These calculated values have been blurred a little, so none is exact

Compound & Space group & Case & Functional & Remark & Result \\
\hline
α-Al$_{2}$O$_{3}$ & R$\bar{3}$c, #167 & complex formed by a carbon atom occupying an oxygen lattice site and a silicon atom occupying an aluminum lattice site (CO–SiAl) & approximate hybrid DFT (HSE06) & - & trap level E$_{t}$ − E$_{v}$ (+/2+) 2.15 eV \\
β-Ga$_{2}$O$_{3}$ & - & complex formed by a carbon atom occupying an oxygen lattice site and a calcium atom occupying a gallium lattice site (CO–CaGa) & approximate hybrid DFT (HSE06) & the host may rearrange around C_O–Ca_Ga(+1) & trap level E$_{t}$ − E$_{v}$ (0/+) 3.2 eV \\
wurtzite GaN & P63mc & Be on Ga's site next to In on Ga's site & approximate hybrid DFT (HSE06) & - & trap level E$_{t}$ − E$_{v}$ (−/0) 0.58 eV \\
cubic Sc$_{2}$O$_{3}$ & Ia$\bar{3}$, #206 & complex formed by a fluorine atom occupying an oxygen lattice site and a nitrogen atom occupying an oxygen lattice site (FO–NO) & approximate hybrid DFT (HSE06) & the host may rearrange around F_O–N_O(+5) & association energy ($\mathrm{F_{O}}$ (q = +1) + $\mathrm{N_{O}}$ (q = +4) → ($\mathrm{F_{O}}$–$\mathrm{N_{O}}$) (q = +5), positive = bound) -0.95 eV \\
BeO & P63mc & N migration by the interstitial mechanism, wurtzite, charge -3 & approximate DFT (r2SCAN) & - & migration barrier for 3D diffusion 3.29 eV \\
diamond-cubic Ge & - & complex formed by a substitutional arsenic atom and a substitutional silicon atom (AsGe–SiGe) & approximate hybrid DFT (HSE06) & - & association energy (neutral pair from neutral constituents, positive = bound) -0.06 eV \\
InGaZnO4 & P2/m & N on O's site next to a vacancy of In, an ordered alloy & approximate hybrid DFT (HSE06) & N_O–v_In(+2) may not be converged & association energy (Fermi energy at mid-gap, positive = bound) 4.5 eV \\
2H-MoS$_{2}$ & - & complex formed by a rhenium atom occupying a molybdenum lattice site and a molybdenum monovacancy (ReMo–VMo) & approximate hybrid DFT (HSE06) & the donor level of Re_Mo is probably too deep & association energy (Fermi energy at the valence band edge, positive = bound) 0.21 eV \\